# Predictions of a model fitted to DFT for known or invented materials (not first-principles results)

Crystal	Symmetry	Functional	Result
CuSc<sub>3</sub>Te<sub>5</sub>	Cmcm	ML-r²SCAN, quasi-harmonic to first order	mean linear thermal expansion at 300 K by r2SCAN 14.8 10⁻⁶/K
Al<sub>3</sub>C<sub>12</sub>GaRbTe<sub>2</sub>	Cmmm	ML-r2SCAN meta-GGA	mean linear thermal expansion at 300 K 9.5 ppm/K
O<sub>4</sub>PoRa<sub>2</sub>	Pnma	ML-r²SCAN, quasi-harmonic to first order	mean linear thermal expansion at 300 K by r2SCAN 18.0 10⁻⁶/K
N<sub>4</sub>Ti<sub>3</sub>V	Pm-3m	ML-r2SCAN meta-GGA	mean linear thermal expansion at 300 K 6.6 ppm/K
AlCuSSe	Cc	ML-r2SCAN meta-GGA	mean linear thermal expansion at 300 K 8.5 ppm/K
Ti3Al9H8O4	P63/mmc	ML-r²SCAN, quasi-harmonic to first order	mean linear thermal expansion at 300 K by r2SCAN 11.0 10⁻⁶/K
AuP<sub>2</sub>Sn<sub>4</sub>	C2/m	ML-r2SCAN meta-GGA	mean linear thermal expansion at 300 K 12.4 ppm/K
Ge<sub>2</sub>Ir<sub>3</sub>	P4/mbm	ML-r2SCAN meta-GGA	mean linear thermal expansion at 300 K 8.7 ppm/K
Y3Mg2Ni9Ge10	Pmn21	ML-r2SCAN meta-GGA	mean linear thermal expansion at 300 K 12.8 ppm/K
BaFeLaO<sub>4</sub>	P2<sub>1</sub>2<sub>1</sub>2<sub>1</sub>	ML-r2SCAN meta-GGA	mean linear thermal expansion at 300 K 11.7 ppm/K
Y2ReC	P63/mmc	ML-r2SCAN meta-GGA	mean linear thermal expansion at 300 K 6.8 ppm/K
GdN<sub>2</sub>Y	R-3m	ML-r²SCAN, quasi-harmonic to first order	mean linear thermal expansion at 300 K by r2SCAN 8.8 10⁻⁶/K
Cs3InO3	P21/c	ML-r²SCAN, quasi-harmonic to first order	mean linear thermal expansion at 300 K by r2SCAN 21.6 10⁻⁶/K
La<sub>2</sub>O<sub>6</sub>W	Pmn2<sub>1</sub>	ML-r²SCAN, quasi-harmonic to first order	mean linear thermal expansion at 300 K by r2SCAN 7.4 10⁻⁶/K
W4Rh5Zn	P4/mmm	ML-r2SCAN meta-GGA	mean linear thermal expansion at 300 K 7.4 ppm/K
ClNa<sub>2</sub>O<sub>2</sub>	C2/m	ML-r2SCAN meta-GGA	mean linear thermal expansion at 300 K 33.5 ppm/K